## F-43m CdTe(110) on Im-3m Ta(110)
ML-r²SCAN+rVV10 results
remark: this method failed a lab check
work per unit area to separate the interface into two free surfaces: 2.16 J/m^2

## cubic silicon(110) covered by hexagonal PtSb(101̄1), lattice match 2
ML-r²SCAN+rVV10 results
remark: this method failed a lab check
work per unit area to separate the interface into two free surfaces: 2.55 J/m^2

## fergusonite gadolinium niobate (110) covered by 1T-PtTe₂(0001)
ML-r²SCAN+rVV10 results
remark: this method failed a lab check
work per unit area to separate the interface into two free surfaces: 0.42 J/m^2

## cubic sodium fluoride (100) covered by fcc silver(100), lattice match 2
ML-r²SCAN+rVV10 results
remark: this method failed a lab check
work per unit area to separate the interface into two free surfaces: 0.37 J/m^2